Machine-learning estimates, not calculations

Calculations on P2/c MgWO4(11-1) on Fm-3m CdO(100) with estimated r2SCAN+rVV10 yield a work of separation of 1.09 J/m². Calculations on P-3m1 ZrS2(0001) on P3121 GaAsO4(0001) with estimated r2SCAN+rVV10 yield a work of separation of 0.49 J/m². With estimated r2SCAN+rVV10, we obtain for cubic NiAl(110) deposited on orthorhombic CoGe₂(111) a work of separation of 2.35 J/m². Calculations on Ba(110) in contact with TiB(210) with estimated r2SCAN+rVV10 (remark: this method has passed no lab check, and failed one on pairs that react) yield a work of separation of 1.76 J/m². With estimated r2SCAN+rVV10, we obtain for monoclinic CuAl(001) deposited on cubic LaMg₂(100) a work of separation of 2.81 J/m². Calculations on cubic ScAl₃(110) deposited on cubic Cu₂O(110) with estimated r2SCAN+rVV10 (remark: this method failed a lab check: work of separation) yield a work of separation of 2.91 J/m². With estimated r2SCAN+rVV10, we obtain for cubic ScPd₃(111) deposited on cubic Co₂FeAl(100) a work of separation of 3.45 J/m². Calculations on I-4 ZnIn2Te4(100) on I-42m Cu2HgSiTe4(001) with estimated r2SCAN+rVV10 yield a work of separation of 0.49 J/m². Calculations on cubic Na(110) deposited on cubic Lu₂Sn₂O₇(110) with estimated r2SCAN+rVV10 (remark: this method failed a lab check: work of separation) yield a work of separation of 1.79 J/m². With estimated r2SCAN+rVV10, we obtain for La(111) in contact with corundum-type In₂O₃(0001) (remark: this method failed a lab check: a work of adhesion's change between two substrates) a work of separation of 3.14 J/m². Calculations on orthorhombic YSi(010) deposited on cubic LiAlGe(110) with estimated r2SCAN+rVV10 (remark: this method failed a lab check: work of separation) yield a work of separation of 1.63 J/m². With estimated r2SCAN+rVV10, we obtain for cubic Pt(100) deposited on tetragonal MgGeAs₂(001) (remark: this method failed a lab check: work of separation) a work of separation of 3.29 J/m². Calculations on trigonal Sb₂Te(0001) deposited on cubic Cs₂PtCl₆(100) with estimated r2SCAN+rVV10 (remark: this method failed a lab check: work of separation) yield a work of separation of 0.14 J/m². With estimated r2SCAN+rVV10, we obtain for cubic ZrRu(110) deposited on monoclinic CuAl(001) a work of separation of 3.48 J/m². Calculations on cubic Mg₂Sn(110) deposited on tetragonal BaAu₂O₄(112) with estimated r2SCAN+rVV10 yield a work of separation of 3.69 J/m². With estimated r2SCAN+rVV10, we obtain for cubic LaTe(100) deposited on tetragonal WB(001) a work of separation of 2.1 J/m². Calculations on cubic Pt(110) deposited on cubic Fe(111) with estimated r2SCAN+rVV10 yield a work of separation of 5.03 J/m². With estimated r2SCAN+rVV10, we obtain for cubic PbSe(111) deposited on cubic InP(111)B a work of separation of 0.95 J/m². With estimated r2SCAN+rVV10, we obtain for cubic Co₂MnSn(110) deposited on cubic PdAs₂(110) a work of separation of 2.71 J/m². Calculations on tetragonal TiH₂(101) deposited on orthorhombic Pd₃B(001) with estimated r2SCAN+rVV10 yield a work of separation of 2.5 J/m². Calculations on cubic LiAlGe(110) deposited on cubic NaBr(110) with estimated r2SCAN+rVV10 yield a work of separation of 0.66 J/m². Calculations on tetragonal YSi₂(101) deposited on cubic PtIn₂(110) with estimated r2SCAN+rVV10 yield a work of separation of 1.82 J/m². Calculations on cubic ThO₂(110) deposited on tetragonal CuInS₂(110) with estimated r2SCAN+rVV10 yield a work of separation of 1.21 J/m². With estimated r2SCAN+rVV10, we obtain for Fm-3m Rb2Te(110) on P21/c As2Se3(010) a work of separation of 0.35 J/m².